Machine-learning estimates, not calculations

According to ML-predicted HSE, Ga_O–Fᵢ in tetragonal SrTiO₃ has an Eb ((Ga_O-Fᵢ)²⁻ formed from Ga_O¹⁻ + Fᵢ¹⁻, energy cost of separating the pair) of 0.44 eV.
At the surrogate HSE level, Te_O–Vac_O in monoclinic ZrO₂ shows an Eb ((Te_O-Vac_O)²⁺ formed from Te_O⁰ + Vac_O²⁺, energy cost of separating the pair) of 1.54 eV.
According to ML-estimated HSE, Sc_C–Zn_C in C (Fd3̄m) has an Eb ((Sc_C-Zn_C)¹⁺ formed from Sc_C⁰ + Zn_C¹⁺, energy cost of separating the pair) of 5.44 eV.
According to ML-predicted HSE, B_Al–Niᵢ in wurtzite AlN (P6₃mc) (remark: shallow levels aren't counted) has an acceptor ionization energy (0/1−) of 5.36 eV.
At the ML-predicted HSE level, As on O's site next to Be on Ga's site in beta-Ga2O3 (C2/m) shows an Eb ((As_O-Be_Ga)⁰ formed from As_O¹⁺ + Be_Ga¹⁻, energy cost of separating the pair) of 1.04 eV.
At the surrogate HSE level, interstitial F next to interstitial N in zinc-blende GaAs (F-43m) shows an Eb ((Fᵢ-Nᵢ)⁰ formed from Fᵢ¹⁻ + Nᵢ¹⁺, energy cost of separating the pair) of 1.09 eV.
According to estimated HSE, diffusion of oxygen-site tellurium via oxygen vacancies in SnO₂ (P4₂/mnm) (rutile, q=0) has a migration barrier of 3.26 eV.
According to surrogate HSE, N_O–Se_O in theta-Al₂O₃ (C2/m) (remark: shallow levels aren't counted) has an acceptor ionization energy (0/1−) of 2.92 eV.